Compound & Space group & Case & Theory & Remark & IP [eV] \\
\hline
(103)-oriented Na$_{2}$MoSeO$_{7}$ surface & I4mm & from the bulk band edges & ML-HSE06 hybrid DFT & - & 8.26 \\
(131)-oriented Sr$_{6}$Te$_{3}$SeS$_{2}$ surface & C2/m & from the bulk band edges & ML-HSE06 hybrid DFT & - & 4.68 \\
MoF3 & R-3c & (10-14) surface, from the bulk band edges & ML-r2SCAN+U & - & 7.33 \\
MgZnSiO4 & Pnma & (010) surface, from the bulk band edges & ML-r2SCAN meta-GGA & - & 6.84 \\
strontium zinc nickel oxide SrZnNiO$_{3}$ & P2$_{1}$/m & (101) facet, from the bulk band edges & ML-r2SCAN+U & - & 4.41 \\
Zr3O3N2 & C2/c & (100) surface, from the bulk band edges & ML-HSE06 hybrid DFT & - & 6.20 \\
(101)-oriented β-K2SO4-type thallium selenate surface & - & from the bulk band edges & ML-HSE06 hybrid DFT & - & 6.71 \\
(110)-oriented strontium sulfide surface & Fm$\bar{3}$m & from the bulk band edges & ML-HSE06 hybrid DFT & - & 5.23 \\
(100)-oriented spinel AlV$_{2}$O$_{4}$ surface & Fd$\bar{3}$m & from the bulk band edges & ML-HSE06 hybrid DFT & - & 4.66 \\
K2CrF5 & Pnma & (101) surface, from the bulk band edges & ML-HSE06 hybrid DFT & - & 6.88 \\
(021)-oriented Fr$_{4}$La$_{2}$Te$_{3}$Pd$_{6}$Se$_{8}$ surface & P2$_{1}$/c & from the bulk band edges & ML-r2SCAN+rVV10 & - & 4.31 \\
Cu2MgHfO4 & C2/m & (10-1) surface, from the bulk band edges & ML-HSE06 hybrid DFT & - & 5.47 \\
gallium manganese oxide Ga$_{2}$MnO$_{4}$ & Fd$\bar{3}$m & (111) facet, from the bulk band edges & ML-r2SCAN meta-GGA & - & 4.22 \\
(100)-oriented SnSbAlS$_{4}$ surface & P2$_{1}$ & from the bulk band edges & ML-r2SCAN+rVV10 & - & 5.65 \\
IrSiS & P21/c & (001) surface, from the bulk band edges & ML-HSE06 hybrid DFT & - & 5.95 \\
manganese chromium titanium oxide Mn$_{2}$CrTi$_{2}$O$_{8}$ & P1 & (210) facet, from the bulk band edges & ML-HSE06 hybrid DFT & - & 6.29 \\
(100)-oriented gallium vanadate surface & P4$_{2}$/mmc & from the bulk band edges & ML-r2SCAN meta-GGA & - & 8.51 \\
(001)-oriented Cu$_{3}$Pt$_{3}$RhAu$_{3}$F$_{27}$ surface & C2 & from the bulk band edges & ML-HSE06 hybrid DFT & - & 8.49 \\
bismuth beryllium sulfide Bi$_{2}$BeS$_{4}$ & P2$_{1}$/c & (010) facet, from the bulk band edges & ML-HSE06 hybrid DFT & - & 6.22 \\
(101)-oriented CuMgCdInSe$_{4}$ surface & I$\bar{4}$ & from the bulk band edges & ML-r2SCAN+rVV10 & - & 5.46 \\
thulium scandium oxide TmSc$_{3}$O$_{6}$ & I2$_{1}$2$_{1}$2$_{1}$ & (012) facet, from the bulk band edges & ML-HSE06 hybrid DFT & 4f levels left out & 6.67 \\
(100)-oriented Mg$_{3}$Si$_{4}$O$_{10}$(OH)$_{2}$ surface & P$\bar{1}$ & from the bulk band edges & ML-HSE06 hybrid DFT & - & 8.59 \\
rubidium tin vanadium chloride Rb$_{2}$Sn$_{6}$VCl$_{18}$ & R$\bar{3}$ & (0001) facet, from the bulk band edges & ML-r2SCAN+U & - & 5.72 \\
Zn3PSe2S2 & Pmn21 & (100) surface, from the bulk band edges & ML-HSE06 hybrid DFT & - & 5.93 \\
strontium calcium hafnium oxide SrCaHf$_{2}$O$_{6}$ & Imm2 & (001) facet, from the bulk band edges & ML-r2SCAN meta-GGA & - & 5.56 \\
(110)-oriented Ba$_{3}$Al$_{2}$(PO$_{4}$)$_{4}$ surface & C2/c & from the bulk band edges & ML-r2SCAN meta-GGA & - & 6.94 \\
(101)-oriented thorium disulfide surface & P2$_{1}$ & from the bulk band edges & ML-HSE06 hybrid DFT & - & 6.40 \\
(01$\bar{1}$2)-oriented SrMgSbF surface & R$\bar{3}$m & from the bulk band edges & ML-HSE06 hybrid DFT & - & 3.86 \\
cesium tantalum sulfide Cs$_{3}$Ta$_{2}$S$_{11}$ & C2/c & (311) facet, from the bulk band edges & ML-HSE06 hybrid DFT & - & 5.23 \\
magnesium mercury sulfide Mg$_{3}$HgS$_{4}$ & P$\bar{4}$m2 & (112) facet, from the bulk band edges & ML-HSE06 hybrid DFT & - & 6.72 \\
copper manganese fluoride Cu$_{2}$MnF$_{6}$ & C2/m & (31$\bar{1}$) facet, from the bulk band edges & ML-r2SCAN meta-GGA & - & 6.20 \\
barium manganese tantalum oxide Ba$_{2}$MnTaO$_{6}$ & P2$_{1}$/m & (010) facet, from the bulk band edges & ML-r2SCAN+U & - & 4.93 \\